Machine-learning estimates, not calculations

Task: estimate the surrogate r2SCAN result for La on Nb moving with a neighbouring V_Nb in Nb (bcc).
Answer: migration barrier 1.32 eV

Task: estimate the ML-HSE06 result for Ta on Ga's site next to interstitial H in wurtzite GaN in P63mc (remark: shallow levels aren't counted).
Answer: ε(+1/0) referenced to the valence band edge 2.78 eV

Task: estimate the ML-HSE06 result for N on O's site next to S on O's site in m-ZrO2 (remark: shallow levels aren't counted).
Answer: energy of the +1/-1 transition above the valence band top 2.8 eV

Task: estimate the surrogate HSE06 result for interstitial Be next to interstitial Mn in beta-Ga2O3 in C2/m (remark: shallow levels aren't counted).
Answer: (+2/0) level measured from the valence band maximum 3.96 eV

Task: estimate the ML-predicted HSE06 result for Fe replacing a Zn atom paired with a missing O atom in wurtzite ZnO (remark: shallow levels aren't counted).
Answer: +2/0 level relative to the VBM 1.71 eV

Q: What does estimated HSE06 give for mobile interstitial Sb carrying total charge 0 in β-Si3N4?
A: The energy barrier for diffusion (excluding formation) is 0.25 eV.

Task: estimate the ML-predicted HSE06 result for the O_Si-Cl_i pair in diamond cubic Si.
Answer: E_B (neutral) 2.49 eV

Task: estimate the surrogate HSE06 result for the 1NN complex of one Ge atom in place of a host C atom with Zr on the C sublattice in 4H-SiC.
Answer: complex binding energy for total charge +3 0.26 eV

Q: What does surrogate HSE06 give for the Ge_Zr-V_Hf pair in HfZrO4 in Pc (an ordered alloy)?
A: The binding energy when E_F lies at mid-gap is 0.66 eV.

Task: estimate the ML-HSE06 result for C on O's site next to interstitial H in theta-Al2O3 in C2/m.
Answer: neutral-state association energy 3.94 eV

Task: estimate the ML-estimated HSE06 result for the nearest-neighbour configuration of a single As atom replacing N and substitutional Y on the B site in bulk hexagonal BN (remark: shallow levels aren't counted).
Answer: distance of the +1/0 level below the conduction band 3.51 eV

Task: estimate the ML-estimated HSE06 result for Be on Hf's site next to Lu on Hf's site in monoclinic HfO2 (remark: shallow levels aren't counted).
Answer: +1/0 level relative to the VBM 0.61 eV

Q: What does ML-estimated r2SCAN give for Zr on the Be site paired with a Be vacancy, q = 0 in BeO in P63mc (wurtzite)?
A: The diffusion barrier is 2.47 eV.

Q: What does ML-HSE06 give for Ag on Ge's site next to interstitial H in α-Ge?
A: The complex binding energy with E_F at the conduction band's bottom is 0.74 eV.

Q: What does estimated HSE06 give for one O atom in an interstitial position in the first coordination shell of the Fe_i defect in zinc-blende SiGe (an ordered alloy)?
A: The binding energy with the Fermi level at the valence band's top is 0.41 eV.

Q: What does ML-predicted r2SCAN give for diffusing C interstitials [+2] in SiO2 in P3221 (α-quartz)?
A: The migration barrier is 1.69 eV.

Q: What does ML-predicted HSE06 give for the Hf_In-V_In pair in bixbyite In2O3 in Ia-3?
A: The defect-pair binding energy for Hf_In(+1) + v_In(+1) → Hf_In–v_In(+2) is 0.15 eV.

Q: What does surrogate HSE06 give for a complex of Cl in place of one As atom and a Te_As substitution in zinc-blende GaAs in F-43m?
A: The binding energy of the pair in charge state +1 is 0.3 eV.

Task: estimate the ML-predicted HSE06 result for a nearest-neighbor pair of the Hf vacancy and a Zn atom occupying a Hf site in HfSiO4 in I41/amd (remark: shallow levels aren't counted).
Answer: ε(+1/0) referenced to the valence band edge 0.61 eV

Q: What does ML-HSE06 give for the Li_i defect as a nearest neighbour of a single Zr atom replacing W in bulk 2H-WS2?
A: The binding energy of the complex formed via Zr_W(-2) + Li_i(+1) → Zr_W–Li_i(-1) is 1.03 eV.

Q: What does surrogate HSE06 give for a complex of the Ga-on-Al substitution and the Li interstitial at nearest-neighbour separation in zinc-blende AlAs?
A: The binding energy of the +1 complex is 0.05 eV.

Q: What does ML-estimated HSE06 give for the nearest-neighbour configuration of Cd occupying one In site and the Mg_In substitutional defect in InGaZnO4 in P2/m (an ordered alloy) (remark: shallow levels aren't counted)?
A: The -1/-2 level, VBM-referenced is 1.12 eV.

Q: What does ML-predicted HSE06 give for a Fe atom at an interstitial site beside Al at a Sc site in cubic Sc2O3 in Ia-3 (remark: shallow levels aren't counted)?
A: The ε(-1/-2) − E_V is 5.63 eV.

Q: What does estimated HSE06 give for Mo substituting for Al beside As replacing a N atom in wurtzite AlN (remark: shallow levels aren't counted)?
A: The -1/-2 ionization level above the VBM is 5.41 eV.